crystal  space group  system  functional  remark  result
ThMnTeO6  P-31c, no. 163  temp. 300 K  ML-r2SCAN+U  -  percent of heat-carrying phonon scattering due to four-phonon processes 4.79
ZnSrO2  Pnma, no. 62  aluminum at the zinc position (Al_Zn), in the growth environment that most promotes this defect  ML-r2SCAN with HSE06 band edges  further charges may be stable  formation energy in the +1 charge state with the Fermi level at the valence band maximum -2.30 eV
Sn2Ir4Ca  P-43n, no. 218  -  ML-r²SCAN  -  ε_2^inter(2 eV) 25.5
VGa2MnCl6  Fm-3m, no. 225  -  ML-r2SCAN+U  -  estimated ∂E_g/∂(ln V) 1.19 eV
Co3Zr  Pm-3m, no. 221  -  ML-r²SCAN  -  absolute value of the spin polarization at E_F 90.3 %
Ni3Nb2Ta4O18  P2_1, no. 4  -  ML-r2SCAN+U shifted to the HSE06 gap  -  n_c(589 nm) 2.24
RhIr2P  R3m, no. 160  -  ML-r2SCAN+rVV10  -  bulk resistivity × electron mean free path 8.2 ×10⁻¹⁶ Ω m²
Ru2Ni15Hf2  R-3m, no. 166  -  ML-r²SCAN  -  absolute value of the spin polarization at E_F 55.3 %